Na5MgBe3AgSe7 (C2/c) | ML-r²SCAN | average electron effective mass: 0.274 m0
stannic sulfide (P6_3mc), Sn-site Sb (Sb_Sn) | ML-HSE06 (remark: further charges may be stable) | donor level (+/0) above E_v: 1.44 eV
Cu2Pd10Rh2Au3 (P-1) | ML-r²SCAN | Drude plasma energy ħΩ_p: 3.87 eV
RbNbSe2 (P2_1/m) | ML-r²SCAN | room-temperature resistivity: 147 uOhm cm
Ba2Zn2SiPdS8(210) surface (P2) | ML-r²SCAN | IP: 5.31 eV
BaPd2Ga (Pmmn) | ML-r²SCAN | G-modulus: 18.8 GPa
CaAsP2Ir2 (R3) | ML-r²SCAN (remark: without LO-TO splitting) | highest phonon wavenumber at q = 0 (without LO–TO splitting): 452 1/cm
Mg2ScAl (P4mm) | ML-PBEsol | bulk modulus B_0: 54 GPa
solid solution of tantalum in ruthenium at a temperature of 700 K | ML-r²SCAN | Gibbs free energy of grain boundary segregation: -0.25 eV
NaPaP2 (R-3m), (01-12) surface, from the bulk band edges | ML-HSE06 | IP: 4.84 eV
YbSrZn (P-62m) | ML-r²SCAN | Drude plasma energy ħΩ_p: 2.47 eV
LiAgIn2Te4(012) surface (P222_1), from the bulk band edges | ML-r2SCAN+rVV10 | IP: 5.45 eV